Approximate values from a learned model for materials that may not exist:

* tetragonal SrCrS2 (strontium chromium sulfide) (space group P4/nmm): ML-r²SCAN vib. free energy (298 K) -17 meV/atom
* tetragonal LaRe2Si2 (lanthanum rhenium silicide) (space group I4/mmm): ML-r²SCAN vib. free energy (298 K) -7 meV/atom
* Ta5LiS (space group F-43m): ML-r²SCAN vib. free energy (298 K) -15 meV/atom
* orthorhombic SrRuO3 (strontium ruthenium oxide) (space group Pnma): ML-r²SCAN vib. free energy (298 K) 26 meV/atom
* PbZnN2 (space group Pmc21): ML-r²SCAN vib. free energy (298 K) 22 meV/atom
* hexagonal intermetallic Zr8Ti8Co7Ru (space group P-62m): ML-r²SCAN vib. free energy (298 K) -18 meV/atom
* tetragonal CuBeTe2 (copper beryllium telluride) (space group I-42d): ML-r2SCAN+rVV10 vib. free energy (298 K) -21 meV/atom
* AuSn4 (space group Ccce): ML-r²SCAN vib. free energy (298 K) -80 meV/atom
* Fe2VGa (space group Fm-3m): ML-r²SCAN vib. free energy (298 K) 3 meV/atom
* FrCs3Cl3F (space group Pc): ML-r2SCAN+rVV10 vib. free energy (298 K) -75 meV/atom
* monoclinic MnCr(PO4)2 (space group P2_1/m): ML-r2SCAN+U vib. free energy (298 K) 76 meV/atom
* GaH7 (space group I4/mmm): ML-r²SCAN vib. free energy (298 K) 176 meV/atom
* triclinic KAlPO4F (space group P1): ML-r²SCAN vib. free energy (298 K) 61 meV/atom
* rhombohedral Zn2Sn3O8 (zinc tin oxide) (space group R3): ML-r²SCAN vib. free energy (298 K) 39 meV/atom
* monoclinic Cs2Ga6N2O7 (space group C2/m): ML-r2SCAN+rVV10 vib. free energy (298 K) 30 meV/atom
* orthorhombic intermetallic YTi4VPd2 (space group P2_12_12_1): ML-r²SCAN vib. free energy (298 K) -20 meV/atom
* orthorhombic TiPdO4 (titanium palladium oxide) (space group Aem2): ML-r²SCAN vib. free energy (298 K) 53 meV/atom
* tetragonal Ti3Ni4Sb4 (titanium nickel antimonide) (space group I-42m): ML-r²SCAN vib. free energy (298 K) -7 meV/atom
* tetragonal SrPd2Ge2 (strontium palladium germanide) (space group I4/mmm): ML-r²SCAN vib. free energy (298 K) -46 meV/atom
* orthorhombic Y2Te2S (space group Cmcm): ML-r²SCAN vib. free energy (298 K) -41 meV/atom
* monoclinic HgMnTe3O12 (space group P2): ML-r²SCAN vib. free energy (298 K) 43 meV/atom
* Y2CuMgAs2O2 (space group P-4m2): ML-r²SCAN vib. free energy (298 K) -2 meV/atom
* trigonal CuPtPO6 (space group P-31c): ML-r²SCAN vib. free energy (298 K) 59 meV/atom
* monoclinic KNa2PbF8 (potassium sodium lead fluoride) (space group P2_1): ML-r²SCAN vib. free energy (298 K) -7 meV/atom